Approximate values from a learned model

Task: estimate the ML-HSE result for the I_O defect in tetragonal Zn2TiO4 (remark: further charges may be stable).
Answer: trap level E_t − E_v (+1/0) 3.6 eV

Task: estimate the ML-r²SCAN with HSE06 band edges result for the Ga_Mg defect in orthorhombic Mg5Se4S (Immm, no. 71) (remark: further charges may be stable).
Answer: trap level E_t − E_v (+1/0) 1.8 eV

Q: What does ML-DD-RSH-CAM give for the Mo_V defect in zircon ErVO4 (remark: further charges may be stable; 4f levels left out)?
A: The trap level E_t − E_v (+1/0) is 4.5 eV.

Q: What does ML-HSE give for the S_P defect in tetragonal Cu4SiP8 (I41/a, no. 88) (remark: further charges may be stable)?
A: The trap level E_t − E_v (+1/0) is 1.4 eV.